Approximate values from a learned model for real and hypothetical materials

With ML-r²SCAN+rVV10, we obtain for a neutral Te vacancy in Zn5Tl2Te8 [I-4m2] (Te-rich) a defect formation energy of 1.36 eV.
Calculations on a (0001)-oriented surface of PbGe5O12 [P-31m] with ML-r²SCAN yield a specific surface energy of 1.26 J m⁻².
Calculations on AgSi on amorphous HfSiO4 with ML-r²SCAN (remark: a learned potential made the glass) yield a rigid work of separation of 0.63 J m⁻².
With ML-r²SCAN, we obtain for the (110) surface of BaSrPo2O6 [Fm-3m] a NH3 adsorption energy (r2SCAN) of -0.98 eV.
With ML-r²SCAN+rVV10 with HSE06 band edges, we obtain for InSb(111)A [F-43m] with a TaN(10-10) [P-62m] overlayer (remark: this method failed a lab check) an n-type Schottky barrier of -0.12 eV.
With ML-RPBE, we obtain for a (010)-oriented surface of Ni10ZrSr [Pmmm] an OH adsorption energy using the revised PBE functional of Hammer, Hansen and Nørskov of -1.31 eV.
Calculations on InSc2Ge2 [P-42m] with ML-r²SCAN yield a bare plasma frequency ωpl of 3.44 eV.
With ML-r²SCAN, we obtain for crystalline TiC on an a-SiO2 substrate (remark: a learned potential made the glass) a rigid work of separation of 0.81 J m⁻².
Calculations on ClIn2O3F3 [P21212] with ML-r²SCAN+rVV10 yield an estimated band gap Eg of 2.72 eV.
Calculations on Pb2P2O7 (lead diphosphate) [C2/c] (at 300 K) with ML-r²SCAN yield a κL (isotopically pure) of 0.89 W/(m·K).
Calculations on Ta3Na2S6 [R32] with ML-r²SCAN yield a plasma energy ħω_p (r2SCAN) of 2.20 eV.
With ML-r²SCAN+rVV10, we obtain for SnInAlTe2Se2 [P1] (at 300 K) a κL (isotopically pure) of 1.55 W/(m·K).